A machine-learned model estimated all of the following values to approximate the stated functional; they are not calculations or measurements. Some random noise has been added.

Note on N on a host lattice site at the interface that Si(110) forms with Rh2Si (remark: an idealized interface): solute segregation energy (energy with the dopant at its preferred interface site less that with it in the semiconductor) with surrogate r²SCAN is about -2.5 eV.
Surrogate r²SCAN segregation energy (dopant energy at the best interface site minus that inside the semiconductor) for the ScNi2/Ge(110) heterointerface hosting the O_i defect (remark: an idealized interface): -1.82 eV.
In the surrogate HSE description of the Cl–W complex (Cl_As–W_i) in CuAu-I ordered GaInAs2 (P-4m2, No. 115, long-range-ordered alloy), the binding energy of the complex (neutral pair from neutral constituents, > 0 is attractive) is 0.6 eV.
For a system consisting of the H_i-Zn_i complex in zinc-blende SiGe (F-43m, no. 216, an ordered alloy), the surrogate HSE binding energy Eb for neutral defects (energy released on pairing) is about 1.43 eV.
The value we adopt for the surrogate HSE E_bind (isolated defects minus complex) for neutral defects of interstitial Cr next to interstitial Ti in diamond-cubic Ge (Fd-3m) is 1.50 eV.
With the surrogate HSE functional, the binding energy for neutral pair from neutral constituents (energy released on pairing) for a $\mathrm{Br_{O}}$-$\mathrm{Ni_{Sc}}$ pair in cubic scandium sesquioxide (Ia$\bar{3}$, cubic) works out to about 2.84 eV.
Evaluating the relaxed work of adhesion for O-terminated PdCoO2(0001) covered first with F at a dose of 1.1e15 cm^-2 and then with Pt(001) (remark: not checked against measurements) with surrogate r²SCAN gives 0.1 J m⁻².
Applied to Pb(111) bonded to La2SiO5(100) with H at 0.70 monolayer coverage in between (remark: not checked against measurements), surrogate r²SCAN gives the relaxed separation work (lower of the values for leaving the impurity on the film or on the substrate) as 0.2 J m⁻².
The short answer is that the surrogate HSE association energy (positive = bound) for neutral defects for the Sb–Co complex (Sb_Ge–Co_i) in diamond-cubic Ge (#227) is 0.3 eV.
When In(101) bonded to YF3(111) with Si at a dose of 1.3e15 cm^-2 in between (remark: not checked against measurements) is treated with surrogate r²SCAN, the film-substrate work of separation (including relaxation, with the impurity remaining on the surface where it is more stable) is about 0.38 J m⁻².
With exchange and correlation described by surrogate r²SCAN, the work of separation after relaxation for the In(101)/Al-terminated LiAlO2(101) junction incorporating H impurities at 1.2e15 cm⁻² (remark: not checked against measurements) is 0.10 J m⁻².
Density functional theory with surrogate r2SCAN+rVV10 puts the relaxed adhesion energy (work per area to split the interface, minimized over which surface keeps the impurity) for Pt(001) bonded to Hf-terminated SrHfO3(010) with 10.5 H atoms per square nanometre in between (remark: this method failed a lab check: a work of adhesion's change between two substrates) at 1.0 J m⁻².
In surrogate HSE, the pairing energy (positive means attraction) for neutral defects associated with a defect pair of molybdenum in an interstitial position and cobalt in an interstitial position in wurtzite zinc(II) oxide is about 2.2 eV.
Surrogate r²SCAN | In(101)/HfC(001) with an amount of N equivalent to 0.83 ML between film and substrate (remark: not checked against measurements) | interfacial work of separation | 0.9 J m⁻²
The value we adopt for the surrogate r²SCAN segregation energy (energy change on moving the dopant from inside the semiconductor to its most stable interface site) of a single Zn atom replacing Si at the junction of PtGe2 and Si(100) (remark: an idealized interface) is about -1.7 eV.
What does surrogate HSE give for the Eb (neutral defects, > 0 is attractive) of interstitial C next to interstitial Ru in diamond cubic Si (Fd-3m)? 1.6 eV.
